These calculated values have been blurred a little, so none is exact

Calculations on the (S_{O}–Fe_{Ga}) defect complex in β-Ga₂O₃ in C2/m with approximate HSE (remark: Fe_Ga–S_O(+5) may not be converged; the host may rearrange around Fe_Ga–S_O(+5); S_O(+4) may not be converged; the host may rearrange around S_O(+4)) yield a binding energy E_b (Fe_{Ga}• + S_{O}•••• → (Fe_{Ga}–S_{O})•••••, > 0 is attractive) of 0.46 eV.

With approximate HSE, we obtain for the (Zr_{Al}–Si_{Al}) defect complex in wurtzite AlN in P6₃mc a binding energy E_b (neutral defects, > 0 is attractive) of 1.12 eV.

With approximate HSE, we obtain for the (Ti_{Hf}–Sc_{Hf}) defect complex in ZrHfO₄ in Pc (ordered alloy phase) a binding energy E_b (Sc_{Hf}× + Ti_{Hf}× → (Sc_{Hf}–Ti_{Hf})×, > 0 is attractive) of 0.5 eV.

With approximate HSE, we obtain for the (Nᵢ–Ti_{Si}) defect complex in 4H-SiC in P6₃mc (remark: Ti_Si–N_i can rearrange into a lower defect; N_i can rearrange into a lower defect) a binding energy E_b (Ti_{Si}× + Nᵢ• → (Ti_{Si}–Nᵢ)•, > 0 is attractive) of 0.45 eV.

Calculations on the (Oᵢ–Ge_{Si}) defect complex in alpha-quartz SiO₂ with approximate HSE yield a binding energy E_b (Ge_{Si}× + Oᵢ× → (Ge_{Si}–Oᵢ)×, > 0 is attractive) of -0.12 eV.

With approximate HSE, we obtain for the (Fᵢ–Mn_{Ga}) defect complex in wurtzite GaN (remark: Mn_Ga–F_i can rearrange into a lower defect; F_i can rearrange into a lower defect) a binding energy E_b (neutral defects, > 0 is attractive) of 1.19 eV.

With approximate HSE, we obtain for the (Sn_{Hf}–N_{O}) defect complex in m-HfO₂ (remark: some electrons of N_O–Sn_Hf(-3) may be the host's own) a binding energy E_b (N_{O}′ + Sn_{Hf}′′ → (N_{O}–Sn_{Hf})′′′, > 0 is attractive) of -0.73 eV.